Machine-learning estimates, not calculations

At the surrogate r2SCAN+rVV10 level, Pm-3m HfRu(110) on Cmce P(010) (remark: this method failed a lab check: work of separation) shows a work of separation of 2.45 J/m². At the surrogate r2SCAN+rVV10 level, a HfSi (001)/Nb2B3 (010) junction shows a work of separation of 3.7 J/m². At the surrogate r2SCAN+rVV10 level, a cubic ZnS (110)/K2Se (110) junction shows a work of separation of 0.67 J/m². At the surrogate r2SCAN+rVV10 level, P-3m1 ZrTe2(0001) on Fm-3m PtIn2(111) shows a work of separation of 0.61 J/m². At the surrogate r2SCAN+rVV10 level, Pm-3m TiTc(100) on I4/mmm TiAl3(001) shows a work of separation of 4.6 J/m². According to surrogate r2SCAN+rVV10, P63/mmc Ti3SiC2(0001) on P63/mmc Mo2GaC(0001) has a work of separation of 6.06 J/m². At the surrogate r2SCAN+rVV10 level, Pnma Ru2Si(010) on Pca21 HfO2(100) (remark: this method failed a lab check: work of separation) shows a work of separation of 1.54 J/m². At the surrogate r2SCAN+rVV10 level, a V8N (110)/V (100) junction shows a work of separation of 5.28 J/m². At the surrogate r2SCAN+rVV10 level, P-3m1 ZrTe2(0001) on P-6m2 LiPd(10-10) shows a work of separation of 1.41 J/m². According to surrogate r2SCAN+rVV10, a NbAu2 (11-20)/Au (100) junction has a work of separation of 3.07 J/m². According to surrogate r2SCAN+rVV10, a Ti4O5 (100)/Na (100) junction has a work of separation of 0.85 J/m². According to surrogate r2SCAN+rVV10, a Ta2Si (112)/NbRu (101) junction has a work of separation of 4.48 J/m². At the surrogate r2SCAN+rVV10 level, a ZnSiN2 (100)/RbDyO2 (0001) junction shows a work of separation of 0.51 J/m². At the surrogate r2SCAN+rVV10 level, F-43m CuI(110) on Fd-3m ZnAl2O4(110) shows a work of separation of 0.73 J/m². According to surrogate r2SCAN+rVV10, a ZnRh2O4 (110)/CuAlTe2 (110) junction has a work of separation of 2.11 J/m². At the surrogate r2SCAN+rVV10 level, Cmcm V2B3(010) on Pna21 BeSiN2(010) (remark: this method failed a lab check: work of separation) shows a work of separation of 2.76 J/m². At the surrogate r2SCAN+rVV10 level, a Ba3MgNb2O9 (10-12)/SrCN2 (11-20) junction shows a work of separation of 1.28 J/m². According to surrogate r2SCAN+rVV10, Im-3m Nb(110) on Pm-3m CsBr(110) (remark: this method failed a lab check: work of separation) has a work of separation of 0.47 J/m². At the surrogate r2SCAN+rVV10 level, a Cu (110)/MnIr (101) junction shows a work of separation of 3.31 J/m². At the surrogate r2SCAN+rVV10 level, P63/mmc TaS2(0001) on Im-3m W(111) shows a work of separation of 2.35 J/m². At the surrogate r2SCAN+rVV10 level, an Au (111)/SmSF (001) junction (remark: this method failed a lab check: work of separation) shows a work of separation of 0.81 J/m². According to surrogate r2SCAN+rVV10, a Ti3AlC (100)/ZrB2 (10-11) junction has a work of separation of 3.95 J/m². According to surrogate r2SCAN+rVV10, C2/c LaNbO4(22-1) on P21/m Zn3Mo2O9(001) has a work of separation of 1.19 J/m². At the surrogate r2SCAN+rVV10 level, a NdZn (111)/TbHg (111) junction shows a work of separation of 2.96 J/m². According to surrogate r2SCAN+rVV10, an YH2 (110)/LiBr (110) junction (remark: this method failed a lab check: work of separation) has a work of separation of 0.83 J/m². At the surrogate r2SCAN+rVV10 level, an InP (110)/Ge (100) junction shows a work of separation of 1.29 J/m². According to surrogate r2SCAN+rVV10, a V8N (110)/LaP (100) junction (remark: this method failed a lab check: work of separation) has a work of separation of 2.8 J/m². At the surrogate r2SCAN+rVV10 level, a monoclinic Ga2O3 (100)/OsP2 (101) junction shows a work of separation of 0.7 J/m². According to surrogate r2SCAN+rVV10, an YAg (100)/InN (10-10) junction (remark: this method failed a lab check: work of separation) has a work of separation of 2.99 J/m². At the surrogate r2SCAN+rVV10 level, a Nb3Sn (111)/PbTi3O7 (101) junction (remark: this method failed a lab check: work of separation) shows a work of separation of 1.89 J/m². At the surrogate r2SCAN+rVV10 level, a Ru4Si3 (010)/Ni2In3 (10-10) junction shows a work of separation of 2.91 J/m². At the surrogate r2SCAN+rVV10 level, P63/mmc Lu(10-10) on Pnma MgB4(100) (remark: this method failed a lab check: work of separation) shows a work of separation of 2.76 J/m².